- RhPtAg (space group Pm): ML-DFT-r2SCAN R(450 nm) 66.5 %
- NiSnTe4 (space group C2/m): ML-r2SCAN+rVV10 R(450 nm) 53.7 %
- HfSbSe (space group C2/m): ML-DFT-r2SCAN R(450 nm) 39.8 %
- Sc2Ni6B (space group Fm-3m): ML-DFT-r2SCAN R(450 nm) 51.5 %
- CaNb2CBi (space group Pm): ML-DFT-r2SCAN R(450 nm) 45.4 %
- SrPt2Ga5 (space group Immm): ML-DFT-r2SCAN R(450 nm) 57.0 %
- ScZr4Se8 (space group R-3m): ML-r2SCAN+rVV10 R(450 nm) 30.6 %
- La2Tm2ZnNi2Ge (space group P21/m): ML-DFT-r2SCAN R(450 nm) 49.3 %
- Hf4WRu5 (space group P4/mmm): ML-DFT-r2SCAN R(450 nm) 50.1 %
- Pt12Zn3N (space group P4/mmm): ML-DFT-r2SCAN R(450 nm) 62.6 %
- CaIr2 (space group P63/mmc): ML-DFT-r2SCAN R(450 nm) 60.3 %
- MgAg2Ga5 (space group Pbam): ML-DFT-r2SCAN R(450 nm) 81.1 %
- Cs3N (space group Pm-3m): ML-r2SCAN+rVV10 R(450 nm) 18.9 %
- K4NaPu3O8 (space group R-3m): ML-DFT-r2SCAN R(450 nm) 11.0 %
- Ca4CdY (space group C2/c): ML-DFT-r2SCAN R(450 nm) 56.1 %
- Rh4IrPt5 (space group P-1): ML-DFT-r2SCAN R(450 nm) 75.7 %